crystal  space group  case  functional  remark  result
RbAsO4  #88  rubidium self-interstitial (Rb_i)  ML-DD-RSH-CAM  further charges may be stable  trap level Et − Ev (1+/0) 6.93 eV
ordered BeGe0.5Si0.5P2  #82  oxygen atom occupying a germanium lattice site (O_Ge)  ML-HSE06  further charges may be stable  trap level Et − Ev (1+/0) 0.48 eV
amorphous Ga0.51Ge0.35Te0.14  -  -  ML-r2SCAN+D3  a learned potential made the glass  energy of formation per atom -0.21 eV/atom
ordered Cs0.5Na0.5SeH  #87  -  ML-HSE06  -  predicted E_gap 3.80 eV